# Output of a DFT surrogate for real and hypothetical materials (not first-principles results)

50SiO2-23.6Ta2O5-19.3Sc2O3-7.1SrO glass (mol%); an ML model of a learned potential; density (d): 4.64 g/cc
amorphous Sc42Sr31Si27 oxide; an ML model of a learned potential; density (d): 3.70 g/cc
amorphous Ti56As44 oxynitride with 39% N; an ML model of a learned potential; density (d): 4.41 g/cc
Si0.45Al0.3Sc0.21Ti0.04O0.946N0.532 glass; an ML model of a learned potential; density (d): 3.03 g/cc
amorphous Sb19Ga7Se74; an ML model of a learned potential; density (d): 4.85 g/cc
amorphous Si70Al24Sc6 oxynitride with 28% N; an ML model of a learned potential; density (d): 2.68 g/cc
amorphous S50Ta35Y15 oxynitride with 24% N; an ML model of a learned potential; density (d): 5.08 g/cc
amorphous Si88Sc12 oxynitride with 35% N; an ML model of a learned potential; density (d): 2.70 g/cc